rhombohedral SnAgRa2SO6F (space group R-3m) by ML-HSE06 => predicted bandgap 3.21 eV
triclinic Hg7HfAs16 (space group P1) by ML-HSE06 => predicted bandgap 0.09 eV
BaSrZnIn6O12 (space group P-6) by ML-HSE06 => predicted bandgap 3.22 eV
monoclinic lanthanum scandate (LaScO3) (space group P21/c) by ML-HSE06 => predicted bandgap 5.84 eV
monoclinic SnGaInAu3 (space group P21/m) by ML-HSE06 => predicted bandgap 0.00 eV
trigonal AuRuPd4CrY5 (space group P3m1) by ML-HSE06 => predicted bandgap 0.00 eV
orthorhombic Hg3Na3K6P5N10O33 (space group Pnma) by ML-HSE06 => predicted bandgap 4.00 eV
SrAl2ThO6 (space group Cmcm) by ML-HSE06 => predicted bandgap 5.78 eV
orthorhombic Mg6AsPN2 (space group Pmn21) by ML-HSE06 => predicted bandgap 2.35 eV
hexagonal Ru2P2Se (space group P63/mmc) by ML-HSE06 => predicted bandgap 0.00 eV
trigonal GaCaTeO6 (space group P-31c) by ML-HSE06 => predicted bandgap 0.00 eV
tetragonal Zr3Sr4O10 (space group I4/mmm) by an ML model of an optimally tuned hybrid with spin-orbit coupling => predicted bandgap 5.67 eV
triclinic C22H36N4O12 (space group P-1) by ML-HSE06 => predicted bandgap 4.88 eV
monoclinic Y2GeO7C (space group P21) by ML-HSE06 => predicted bandgap 6.27 eV
MgPdO3 (space group P63mc) by ML-HSE06 => predicted bandgap 2.99 eV
trigonal AlLi3S2 (space group P3m1) by ML-HSE06 with spin-orbit coupling => predicted bandgap 1.34 eV
rhombohedral C10H12AgN7O3 (space group R3) by ML-HSE06 => predicted bandgap 4.43 eV
monoclinic PtSrBaO3 (space group C2/m) by ML-HSE06 => predicted bandgap 1.99 eV
Be2YAlSeS4 (space group R3m) by ML-HSE06 => predicted bandgap 2.08 eV
CdSnGeO5 (space group Cmmm) by ML-HSE06 => predicted bandgap 2.78 eV
Be36(BAsN)(BN2)35 (space group Fmm2) by ML-HSE06 => predicted bandgap 2.73 eV
Ca3O2Cl2 (space group C2/m) by ML-HSE06 => predicted bandgap 5.20 eV
orthorhombic perovskite OsNaO3 by ML-HSE06 => predicted bandgap 1.38 eV
orthorhombic Ga2SrCl7 (space group P212121) by ML-HSE06 => predicted bandgap 4.18 eV
trigonal MgSn4SeS4 (space group P3m1) by ML-HSE06 => predicted bandgap 0.71 eV
rhombohedral InKSb4 (space group R3) by ML-HSE06 => predicted bandgap 0.98 eV
tetragonal Ta33H20 (space group I-4m2) by ML-HSE06 => predicted bandgap 0.00 eV
K2CuVS4 (space group Fddd) by ML-HSE06 => predicted bandgap 2.20 eV
monoclinic ZnSr5Sb4 (space group Pm) by ML-HSE06 => predicted bandgap 0.74 eV
monoclinic LiFr4SbPBr11 (space group Cc) by ML-HSEsol => predicted bandgap 2.30 eV
monoclinic TiZr2HfO8 (space group P21) by ML-HSE06 => predicted bandgap 4.75 eV
monoclinic AlMn3O6 (space group C2/m) by ML-HSE06 => predicted bandgap 2.66 eV